Within ML-r²SCAN+rVV10, PbGe₃Se₄ [C2/m] is found to have an atomisation energy per atom of 3.54 eV per atom. K₂Zr₃Te₄ [R3m] was studied in ML-r2SCAN, where its atomisation energy per atom equals 4.10 eV per atom. Ce₃Hg₃PdPt₂ [R32] was studied in ML-r2SCAN, where its atomisation energy per atom equals 3.96 eV per atom. Within ML-r2SCAN, TlCa₂Sb₂ReO₁₂ [P2/c] is found to have an atomisation energy per atom of 4.90 eV per atom. YAlSe₃ [R3] was studied in ML-r²SCAN+rVV10, where its atomisation energy per atom equals 4.73 eV per atom. Within ML-r2SCAN, LaTiNi₄ [F-43m] is found to have an atomisation energy per atom of 4.71 eV per atom. Within ML-r²SCAN+rVV10, ordered Mg₀.₅Zn₀.₅GeP₂ [I-4] is found to have an atomisation energy per atom of 3.51 eV per atom. Within ML-r2SCAN, Zr₅V₂Fe₃Pd₂ [I4] is found to have an atomisation energy per atom of 5.23 eV per atom. Within ML-r2SCAN, URhIn [P-62m] is found to have an atomisation energy per atom of 4.99 eV per atom. Within ML-r2SCAN, MgAuGa5 [P4/mmm] is found to have an atomisation energy per atom of 2.79 eV per atom. Gd₄Hf₂Sc₂Bi₁₀Pd₃ [P-4m2] was studied in ML-r2SCAN, where its atomisation energy per atom equals 4.12 eV per atom. Within ML-r2SCAN, Cr₄In₃Mo₆N₁₅ [P2₁/c] is found to have an atomisation energy per atom of 5.05 eV per atom. Within ML-r2SCAN, V₁₃Al₂ [P-1] is found to have an atomisation energy per atom of 4.61 eV per atom. Within ML-r2SCAN, Y₄MgNi₂₅ [Cmmm] is found to have an atomisation energy per atom of 4.72 eV per atom. MnPdSb₂ [Pnma] was studied in ML-r2SCAN, where its atomisation energy per atom equals 3.37 eV per atom. MgIrSnB [P4/mbm] was studied in ML-r2SCAN, where its atomisation energy per atom equals 4.83 eV per atom. PHPtO5 [P63] was studied in ML-r2SCAN, where its atomisation energy per atom equals 4.55 eV per atom. Within ML-r²SCAN+rVV10, La₇Sb₃Se₆ [P-31m] is found to have an atomisation energy per atom of 5.39 eV per atom. Within ML-r2SCAN, BaTcO3 [R-3m] is found to have an atomisation energy per atom of 5.74 eV per atom. Within ML-r2SCAN, BaPtTi [P-6m2] is found to have an atomisation energy per atom of 4.80 eV per atom. Ca4AgZn3 [Pmm2] was studied in ML-r2SCAN, where its atomisation energy per atom equals 2.19 eV per atom. Within ML-r²SCAN+rVV10, Sr2RuN2 [I4/mmm] is found to have an atomisation energy per atom of 4.67 eV per atom. Within ML-r²SCAN+rVV10, Th2COTe [Cccm] is found to have an atomisation energy per atom of 7.19 eV per atom. Within ML-r2SCAN, Sc₁₀Fe₄SnAu [Fmmm] is found to have an atomisation energy per atom of 4.34 eV per atom. HfMn3RuP4 [P-1] was studied in ML-r²SCAN+rVV10, where its atomisation energy per atom equals 4.99 eV per atom. Within ML-r2SCAN, BaSrO₃ [C2/m] is found to have an atomisation energy per atom of 4.88 eV per atom. Li₃₂Se₂₁S₃Cl₈ [P-1] was studied in ML-r2SCAN, where its atomisation energy per atom equals 3.26 eV per atom. Within ML-r2SCAN, ScFe₂Cu₈Au [F-43m] is found to have an atomisation energy per atom of 4.05 eV per atom. Fe6BeGa [Fm-3m] was studied in ML-r2SCAN, where its atomisation energy per atom equals 4.36 eV per atom. Within ML-r2SCAN, Zr₂CrNi₉ [P4/mmm] is found to have an atomisation energy per atom of 4.97 eV per atom. Y₃Zr₈Fe₂ [Immm] was studied in ML-r2SCAN, where its atomisation energy per atom equals 5.06 eV per atom. Within ML-r2SCAN, Ti₅TaSn₂ [I4/mmm] is found to have an atomisation energy per atom of 5.01 eV per atom.